## NiAs on AlGaSb2(001)
ML-r2SCAN meta-GGA results
interfacial energy: 0.6 J m⁻²

## AlP(110)–Er3Si5 interface
ML-r2SCAN meta-GGA results
interfacial energy: 0.2 J m⁻²

## H-terminated diamond(110)–TiAl interface
ML-r2SCAN meta-GGA results
interfacial energy: 1.0 J m⁻²

## ZnO(0001)–TaPd2 interface
ML-r2SCAN meta-GGA results
interfacial energy: -0.3 J m⁻²

## α-Ga2O3(0001)–V3Rh interface
ML-r2SCAN meta-GGA results
interfacial energy: -0.6 J m⁻²

## In2AsP(001)–Hf2Si interface
ML-r2SCAN meta-GGA results
interfacial energy: 0.2 J m⁻²

## Ru2B3 on 3C-SiC(001)
ML-r2SCAN meta-GGA results
interfacial energy: 1.6 J m⁻²

## Ga2AsP(110)–YGa interface
ML-r2SCAN meta-GGA results
interfacial energy: -0.5 J m⁻²